{"compound": "Si2N2O (100)/SiSe2 (100) stack", "method": "ML-r2SCAN+rVV10", "remark": "this method failed a lab check", "work of separation [J/m²]": 0.97}
{"compound": "CdLi2SiO4", "space_group": "Pnma, no. 62", "method": "ML-r2SCAN", "hole mass [m_e]": 3.7}
{"compound": "Fd-3m TiW(110) [bcc (110)] on R-3m NaTlO2(10-14)", "method": "ML-r2SCAN+rVV10 with HSE06 band edges", "remark": "this method failed a lab check", "electron barrier [eV]": -0.61}
{"compound": "CeO2 (111) (fluorite structure) with a Fe (110) overlayer", "method": "ML-r2SCAN+rVV10 with HSE06 band edges", "electron barrier [eV]": 0.72}
{"compound": "W", "space_group": "Pm-3n", "system": "dilute Ho solute", "method": "ML-r2SCAN", "heat of solution from its element [eV]": 2.58}
{"compound": "monolayer WSe2 on TaS2", "method": "ML-r2SCAN+rVV10 with HSE06 band edges", "remark": "this method failed a lab check", "electron barrier [eV]": 1.94}
{"compound": "WIn2O5", "space_group": "P21/c, no. 14", "system": "In vacancy migration, ion charge: 2, path: the easiest", "method": "ML-HSE06 on a learned potential's paths", "migration barrier [eV]": 1.24}
{"compound": "Ba24LiSb6F29", "space_group": "Cm, no. 8", "method": "ML-HSEsol", "estimated band gap [eV]": 1.27}
{"compound": "H in Ti at 600 K", "method": "ML-r2SCAN", "free energy of segregation to grain boundaries [eV]": 0.01}
{"compound": "GaN", "space_group": "F-43m, no. 216", "system": "Ga-on-N antisite defect (GaN)", "method": "ML-HSE06", "remark": "further charges may be stable", "transition level above valence band (+1/0) [eV]": 2.19}
{"compound": "RbTaWO6", "space_group": "Imma", "method": "ML-r2SCAN", "bulk modulus [GPa]": 141}
{"compound": "FrAt2", "space_group": "C2/m, no. 12", "system": "At vacancy (VAt), under the most favorable growth conditions for the defect", "method": "ML-r2SCAN with HSE06 band edges", "remark": "further charges may be stable", "formation energy with Fermi level in mid gap [eV]": 0.66}
{"compound": "In2Sn3Pd2PtRh4", "space_group": "P-3m1", "method": "ML-r2SCAN", "shear modulus [GPa]": 35.2}
{"compound": "Mn4CaO5", "space_group": "I4/m, no. 87", "method": "ML-PBEsol+U", "static dielectric constant": 22.0}
{"compound": "PdBiInSr", "space_group": "R3m, no. 160", "method": "ML-r2SCAN+rVV10", "estimated band gap [eV]": 0.00}
{"compound": "Zr3Se3C", "space_group": "Fd-3m", "system": "Se migration by the vacancy mechanism, path: the easiest", "method": "ML-r2SCAN on a learned potential's paths", "migration barrier [eV]": 2.01}
{"compound": "TlY(SeO4)2", "space_group": "P2/m", "method": "ML-r2SCAN", "electronic permittivity": 3.12}
{"compound": "C8H10O8P2U", "space_group": "P21/c, no. 14", "method": "ML-r2SCAN", "electron effective mass [electron masses]": 35}
{"compound": "WMg2CaO6", "space_group": "R3, no. 146", "method": "ML-DD-r2SCANH with spin-orbit coupling", "estimated band gap [eV]": 6.01}
{"compound": "CuGa2SnCl4", "space_group": "I-42m", "system": "Cu migration by the interstitial mechanism, charge: 2, path: the easiest", "method": "ML-HSE06 on a learned potential's paths", "migration barrier [eV]": 0.21}
{"compound": "Sn2Ag2Ge3P6", "space_group": "I-42m, no. 121", "method": "ML-r2SCAN+rVV10", "estimated band gap [eV]": 0.16}
{"compound": "CuPt8Sr3", "space_group": "R3m, no. 160", "method": "ML-r2SCAN", "plasma frequency [eV]": 4.07}
{"compound": "Ti2Hf3Sr4N6(0001) surface", "space_group": "R3m, no. 160", "method": "ML-r2SCAN", "work function [eV]": 3.55}
{"compound": "Al12AuMg16", "space_group": "Cm, no. 8", "method": "ML-r2SCAN", "plasma frequency [eV]": 3.91}